Formula & Symmetry & Theory & Formation energy with spin-orbit coupling [eV/atom] \\
\hline
BaCa$_6$CuSi$_2$Pt$_6$ & P4/nmm, No. 129 & ML-DFT-r2SCAN & -0.88 \\
BaBSb$_2$ & Cmcm, No. 63 & ML-r2SCAN+rVV10 & -0.46 \\